tetragonal Ir₁₀LaB₂ in P4/nmm, #129 was studied in ML-r2SCAN, where its daylight through a 10 nm film equals 16 %.

Within ML-r2SCAN+rVV10, HfCuBi4 in Cmcm is found to have an absorption of a small sphere in water (700 to 1350 nm) of 3.5 μm²/μm³.

hexagonal Sn₆CaBa in P6̄m2, #187 was studied in ML-r2SCAN, where its hydrostatic bulk modulus equals 39 GPa.

monoclinic PuNaKO₃ in P2₁/m, #11 was studied in ML-r2SCAN, where its formation energy with spin-orbit coupling equals -2.6 eV/atom.

tetragonal Fe₂TiP in I4₁/amd, #141 was studied in ML-r2SCAN, where its vibrational free energy (50 K) equals 48 meV/atom.

Within ML-r2SCAN+rVV10, LiCaUCl6 in P312 is found to have an electron density of states mass of 6 m_e.

monoclinic Zn₂V₆La₃O₁₇ in C2/c, #15 was studied in ML-r2SCAN+U and HSE06, where its highest polar longitudinal frequency equals 775 cm-1.

Within ML-r2SCAN+rVV10, tetragonal W₄KN₅ in P4/mmm, #123 is found to have an interband ε2 (1.5 eV) of 11.

tetragonal Ni₄YLa₂Ge₃ in P4̄m2, #115 was studied in ML-r2SCAN, where its daylight through a 10 nm film equals 30 %.

B2GeSe4 in Fd-3m was studied in ML-r2SCAN + SOC, where its valence spin splitting equals 0.0 meV.

Within ML-r2SCAN with HSE06 band edges, the LaGe/GaN(101̄0) contact (remark: this method failed a lab check) is found to have a hole barrier of 2.2 eV.

Within ML-r2SCAN, monoclinic SnAg₂Mn₂Y₄Ge₅C in Cm, #8 is found to have a Debye temperature of 327 K.

tetragonal Al₄GaRh₂ in P4/mmm, #123 was studied in ML-r2SCAN, where its permittivity at 633 nm (ε2) equals 8.

monoclinic NpPb₂Tl₃Te₆ in C2/m, #12 was studied in ML-r2SCAN+rVV10, where its resistivity times mean free path along worst axis equals 75 ×10⁻¹⁶ Ω m².

Within ML-r2SCAN, orthorhombic Al₂YSc₅ in Pbam, #55 is found to have an interband ε2 (1.5 eV) of 26.

Within ML-r2SCAN+U, rhombohedral YMn₃B₄O₁₂ in R3, #146 is found to have a distance to the next conduction band of its spin of 0.2 eV.

Within ML-r2SCAN, cubic ZnBe₄Sc in F4̄3m, #216 is found to have a cohesive energy of 3.5 eV/atom.

Within ML-r2SCAN+rVV10 and r2SCAN, tetragonal MgRb₃Br₅ in I4/mcm, #140 is found to have a total infrared intensity of 755 km/mol.

triclinic Ir₃MoBi₃Tl₂Ac₆O₃₀ in P1̄, #2 was studied in ML-r2SCAN, where its elastic constant (C33) equals 165 GPa.

Within ML-r2SCAN, triclinic Bi₈Ni₃Co₂Zr₁₀S₁₂ in P1̄, #2 is found to have a vibrational free energy (50 K) of 33 meV/atom.

Within ML-PBEsol, tetragonal SnCu₂Y₂ in P4₂/mnm, #136 is found to have a Young's modulus of 108 GPa.

a (101̄0)-oriented hexagonal AlP surface in P6₃mc, #186 (from the bulk band edges) was studied in ML-HSE06, where its electron affinity equals 3.5 eV.

Y3ScCSn2 in Pm was studied in ML-r2SCAN, where its reflectance (650 nm) equals 46 %.

cubic Cr₄TaSc in F4̄3m, #216 was studied in ML-r2SCAN, where its interband ε2 (0.75 eV) equals 35.